Formula & Symmetry & Functional & Volume-normalized absorption cross section of a small nanosphere in water (700–1350 nm) [μm²/μm³] \\
\hline
rhombohedral Sc$_{8}$Sn$_{3}$SiTe$_{4}$ & #166 & ML-r2SCAN & 5.43 \\